Estimated by a model fitted to DFT

* Nb₂O₅(100) (B-type pentoxide structure) covered by Ni(001): ML-estimated r2SCAN+rVV10 (remark: this method failed a lab check: a work of adhesion's change between two substrates) ideal work of separation 1.55 J/m^2
* NbN(101̄1) [P6̄m2] grown on ZrSi(010) [Cmcm]: ML-estimated r2SCAN+rVV10 ideal work of separation 3.37 J/m^2
* Nb₅B₆(010) [Cmmm] grown on CdS(110) [F4̄3m]: ML-estimated r2SCAN+rVV10 (remark: this method failed a lab check: work of separation) ideal work of separation 2.15 J/m^2
* Pd₂₀Te₇(011̄2) [R3̄] grown on FeCo(110) [Pm3̄m]: ML-estimated r2SCAN+rVV10 ideal work of separation 2.85 J/m^2
* SiC(100) [F4̄3m] grown on Cu₂ZnSiTe₄(001) [I4̄2m]: ML-estimated r2SCAN+rVV10 ideal work of separation 2.58 J/m^2
* Gd₂BiO₂(101) [I4/mmm] grown on CoGe(001) [C2/m]: ML-estimated r2SCAN+rVV10 ideal work of separation 2.03 J/m^2
* Zr₅Te₆(101̄1) [P3̄m1] grown on ZnSnAs₂(110) [I4̄2d]: ML-estimated r2SCAN+rVV10 (remark: this method failed a lab check: work of separation) ideal work of separation 0.84 J/m^2
* CaO(110) (rock salt structure) covered by Rh(001): ML-estimated r2SCAN+rVV10 (remark: this method failed a lab check: a work of adhesion's change between two substrates) ideal work of separation 1.77 J/m^2
* Ni₃S₂(213̄1) [R32] grown on YSi₂(103) [I4₁/amd]: ML-estimated r2SCAN+rVV10 ideal work of separation 1.32 J/m^2
* TiO(201̄) [C2/m] grown on YCu₅(0001) [P6/mmm]: ML-estimated r2SCAN+rVV10 ideal work of separation 2.2 J/m^2
* Ti₂O₃(0001) [R3̄c] grown on Na₃Sb(0001) [P6₃/mmc]: ML-estimated r2SCAN+rVV10 (remark: this method failed a lab check: work of separation) ideal work of separation 1.1 J/m^2
* RbO(001) [Immm] grown on PrAlO₃(112̄0) [R3̄c]: ML-estimated r2SCAN+rVV10 ideal work of separation 0.24 J/m^2
* Ia-3 Sc2O3(110) on R-3m CsICl2(01-12): ML-estimated r2SCAN+rVV10 ideal work of separation 0.37 J/m^2
* CaZn₂P₂(0001) [P3̄m1] grown on Ge(100) [Fd3̄m]: ML-estimated r2SCAN+rVV10 ideal work of separation 0.95 J/m^2
* TiN(100) [Fm3̄m] grown on VFeSb(110) [F4̄3m]: ML-estimated r2SCAN+rVV10 (remark: this method failed a lab check: work of separation) ideal work of separation 1.79 J/m^2
* Ir(110) [Fm3̄m] grown on Bi(0001) [R3̄m]: ML-estimated r2SCAN+rVV10 ideal work of separation 2.67 J/m^2
* Mo(111) [Im3̄m] grown on TlI(001) [Cmcm]: ML-estimated r2SCAN+rVV10 (remark: this method failed a lab check: work of separation) ideal work of separation 1.35 J/m^2
* LiBr(100) [Fm3̄m] grown on SrBi₂Ta₂O₉(100) [Cmc2₁]: ML-estimated r2SCAN+rVV10 ideal work of separation 0.78 J/m^2
* R-3c IrF3(01-12) on Pnma SrCO3(101): ML-estimated r2SCAN+rVV10 ideal work of separation 1.35 J/m^2
* ErMg(110) [Pm3̄m] grown on Co₂B(101) [I4/mcm]: ML-estimated r2SCAN+rVV10 ideal work of separation 3.57 J/m^2
* Hf₃Te₂(001) [I4/mmm] grown on LaMg₃(110) [Fm3̄m]: ML-estimated r2SCAN+rVV10 ideal work of separation 0.93 J/m^2
* FeRh(110) [Pm3̄m] grown on Mg₃Nb₆O₁₁(011̄2) [P3̄m1]: ML-estimated r2SCAN+rVV10 (remark: this method failed a lab check: work of separation) ideal work of separation 2.63 J/m^2
* ErAs(100) [Fm3̄m] grown on Rh₂S₃(100) [Pbcn]: ML-estimated r2SCAN+rVV10 (remark: this method failed a lab check: work of separation) ideal work of separation 1.26 J/m^2
* P4/mmm TiAl(101) on Pm-3m TbHg(100): ML-estimated r2SCAN+rVV10 ideal work of separation 2.75 J/m^2
* Cu(100) [Fm3̄m] grown on NbAs(101) [I4₁md]: ML-estimated r2SCAN+rVV10 ideal work of separation 2.73 J/m^2
* CoPt(100) [P4/mmm] grown on La₂Hf₂O₇(110) [Fd3̄m]: ML-estimated r2SCAN+rVV10 (remark: this method failed a lab check: work of separation) ideal work of separation 1.27 J/m^2
* Tm(101̄1) [P6₃/mmc] grown on Hf₂Si(001) [I4/mcm]: ML-estimated r2SCAN+rVV10 ideal work of separation 3.32 J/m^2
* CrO₂(110) [P4₂/mnm] grown on LaOS(201) [Cmce]: ML-estimated r2SCAN+rVV10 (remark: this method failed a lab check: work of separation) ideal work of separation 1.27 J/m^2
* Cr₃C₂(001) [Pnma] grown on BeTe(100) [F4̄3m]: ML-estimated r2SCAN+rVV10 (remark: this method failed a lab check: work of separation) ideal work of separation 2.5 J/m^2
* R-3m CdCl2(0001) on Pm-3m Ca3PN(110): ML-estimated r2SCAN+rVV10 ideal work of separation 0.51 J/m^2
* NdZn(100) [Pm3̄m] grown on Ti₆Ge₅(010) [Ibam]: ML-estimated r2SCAN+rVV10 ideal work of separation 2.67 J/m^2
* Zr₂Si(001) [I4/mcm] grown on NbO(100) [Pm3̄m]: ML-estimated r2SCAN+rVV10 ideal work of separation 4.3 J/m^2